Calculated results with some random noise added

At the approximate HSE06 level, Sr on Hf's site next to Zr on Hf's site in monoclinic HfO2 [P21/c] (remark: the host may rearrange around Sr_Hf–Zr_Hf(+1); the host may rearrange around Sr_Hf(+1)) shows an E_bind for (Sr(Hf)–Zr(Hf))^• from Sr(Hf)^• + Zr(Hf)^× (positive = bound) of -0.42 eV.